| crystal | space group | system | functional | migration barrier [eV] |
|---|---|---|---|---|
| Br1 Ce2 I1 O2 | P4mm | diffusion of interstitial Ce, ion charge: 1, path: the easiest | ML-HSE06 on a learned potential's paths | 1.64 |
| lanthanum gallate | Pnma | O diffusion via vacancies, ion charge: -2, path: the easiest | ML-r²SCAN on a learned potential's paths | 0.36 |
| As1 O3 Sr1 | Cm | Sr diffusion via vacancies, ion charge: 2, path: the easiest | ML-r²SCAN on a learned potential's paths | 1.18 |
| zinc thioaluminate | P31m | diffusion of interstitial Al, ion charge: 2, path: the easiest | ML-r²SCAN+rVV10 on a learned potential's paths | 1.00 |
| Ba2YAlO5 | P63/mmc | Ba migration by the vacancy mechanism, charge: 2, path: the easiest | ML-r²SCAN on a learned potential's paths | 1.78 |
| F6 Ge1 Li1 Rb1 | P312 | F diffusion via vacancies, ion charge: -1, path: the easiest | ML-r²SCAN on a learned potential's paths | 0.23 |
| Ca1 Se5 Ti2 | C2/m | Ca diffusion via vacancies, ion charge: 2, path: the easiest | ML-r²SCAN on a learned potential's paths | 1.13 |
| rock-salt magnesia | - | O diffusion via vacancies, ion charge: -2, path: the easiest | ML-HSE06 on a learned potential's paths | 2.32 |
| tin | Fd3̄m | diffusion of interstitial Sn, path: the easiest | ML-r²SCAN on a learned potential's paths | 0.25 |
| C₁₈H₁₈CoN₄O₆ | P1̄ | diffusion of interstitial Co, ion charge: 1, path: the easiest | ML-r²SCAN on a learned potential's paths | 1.23 |
| Ca1 O7 Ra1 V2 | Pnma | Ca diffusion via vacancies, ion charge: 2, path: the easiest | ML-HSE06 on a learned potential's paths | 1.34 |
| BaSr3Ir | Cmcm | Ir migration by the vacancy mechanism, path: the easiest | ML-r²SCAN on a learned potential's paths | 1.60 |